{"compound": "Hf2 N2 Zr1", "space_group": "R-3m", "method": "ML-DFT-r2SCAN", "average linear thermal expansivity at T = 300 K [×10⁻⁶ K⁻¹]": 6.2}
{"compound": "As2 Ca9 Se6", "space_group": "Cmcm", "method": "ML-DFT-r2SCAN", "average linear thermal expansivity at T = 300 K [×10⁻⁶ K⁻¹]": 14.9}
{"compound": "O24 Sb3 Sr5 Te3 Ti2", "space_group": "P1", "method": "ML-DFT-r2SCAN", "average linear thermal expansivity at T = 300 K [×10⁻⁶ K⁻¹]": 7.8}
{"compound": "Ca3 Sb4 Y2", "space_group": "P212121", "method": "ML-DFT-r2SCAN", "average linear thermal expansivity at T = 300 K [×10⁻⁶ K⁻¹]": 13.6}
{"compound": "Mg4Al3Zn2N3O6", "space_group": "I4/mmm", "method": "ML-r2SCAN, quasi-harmonic to first order", "average linear CTE at 300 K (r2SCAN) [×10⁻⁶ K⁻¹]": 8.8}
{"compound": "ScSi2", "space_group": "P6/mmm", "method": "ML-r2SCAN, quasi-harmonic to first order", "average linear CTE at 300 K (r2SCAN) [×10⁻⁶ K⁻¹]": 17.4}
{"compound": "Au1 In1 Zr2", "space_group": "I4/mmm", "method": "ML-r2SCAN, quasi-harmonic to first order", "average linear CTE at 300 K (r2SCAN) [×10⁻⁶ K⁻¹]": 10.7}
{"compound": "Au3 Ge1 Na1", "space_group": "Pa-3", "method": "ML-r2SCAN, quasi-harmonic to first order", "average linear CTE at 300 K (r2SCAN) [×10⁻⁶ K⁻¹]": 20.0}
{"compound": "N3 S1 Zr4", "space_group": "P63/mmc", "method": "ML-r2SCAN, quasi-harmonic to first order", "average linear CTE at 300 K (r2SCAN) [×10⁻⁶ K⁻¹]": 7.3}
{"compound": "Y4Cr5Ge5", "space_group": "R-3m", "method": "ML-DFT-r2SCAN", "average linear thermal expansivity at T = 300 K [×10⁻⁶ K⁻¹]": 12.5}
{"compound": "Ge1 In1 La2", "space_group": "Amm2", "method": "ML-r2SCAN, quasi-harmonic to first order", "average linear CTE at 300 K (r2SCAN) [×10⁻⁶ K⁻¹]": 11.6}
{"compound": "Cu1 La2 Zn3", "space_group": "Pmm2", "method": "ML-r2SCAN, quasi-harmonic to first order", "average linear CTE at 300 K (r2SCAN) [×10⁻⁶ K⁻¹]": 14.1}
{"compound": "Co7 Y2", "space_group": "R-3m", "method": "ML-r2SCAN, quasi-harmonic to first order", "average linear CTE at 300 K (r2SCAN) [×10⁻⁶ K⁻¹]": 13.7}
{"compound": "Na2 Rb1 Rh3 Sr3", "space_group": "Amm2", "method": "ML-r2SCAN, quasi-harmonic to first order", "average linear CTE at 300 K (r2SCAN) [×10⁻⁶ K⁻¹]": 21.1}
{"compound": "O9 Se2 Ta2", "space_group": "C2/m", "method": "ML-r2SCAN, quasi-harmonic to first order", "average linear CTE at 300 K (r2SCAN) [×10⁻⁶ K⁻¹]": 6.6}
{"compound": "Ga1 Li1 O2", "space_group": "I-42d", "method": "ML-r2SCAN, quasi-harmonic to first order", "average linear CTE at 300 K (r2SCAN) [×10⁻⁶ K⁻¹]": 9.0}